Approximate values from a learned model

Calculations on In vacancy in InGa2N3 (space group Cmc21) with ML-r²SCAN with HSE06 band edges (remark: further charges may be stable) yield a (1-/0) acceptor level above the valence band of 1.31 eV.

Calculations on Ti₆Mn₅Ir(100) (space group Immm) with ML-r2SCAN meta-GGA yield a work function φ of 4.36 eV.

With ML-r2SCAN meta-GGA, we obtain for Ba₂Cr₃S (space group Fmm2) an E_f of -0.43 eV atom⁻¹.

With ML-r²SCAN with HSE06 band edges, we obtain for a substitutional Gd impurity at the Zr site in Zr₃TiO₈ (space group I4̄2m) (at the defect's most favorable μ limit) (remark: further charges may be stable) an energy of defect formation with the Fermi level at the gap centre of -0.19 eV.

Calculations on C₁₀H₈PbCl₂N₂ (space group Pban) with ML-r²SCAN+rVV10 yield an E_f of -0.15 eV atom⁻¹.

With ML-r²SCAN+rVV10, we obtain for Cd(0001)/CaSnO₃(001) (orthorhombic perovskite type) (remark: this method failed a lab check) a work of separation of 0.78 J/m2.

With ML-r²SCAN with hybrid band edges, we obtain for the a-Ta₀.₈Zr₀.₂O₂.₄–Si interface (remark: a learned potential made the glass; this method failed a lab check) an electron injection barrier of 0.70 eV.

Calculations on bilayer MoZnTeO₆ with ML-r²SCAN+rVV10 (remark: this method failed a lab check) yield a work of separation of 0.539 J/m2.

With ML-r²SCAN+rVV10 with HSE06 band edges, we obtain for the Si(100)/monoclinic Al₂O₃(100) interface a valence band lineup (Si measured from Al₂O₃) of 3.90 eV.

Calculations on Ti₂BiW₄C₅ (space group P4̄2m) with ML-r2SCAN meta-GGA yield a shear modulus G of 105 GPa.

Calculations on Ag₂TaV₂S₆ (space group P1̄) with ML-r2SCAN meta-GGA yield an E_f of -0.91 eV atom⁻¹.

Calculations on CsBaVS₄ (space group P2₁/m) with ML-HSE06 hybrid DFT yield a predicted bandgap energy of 2.57 eV.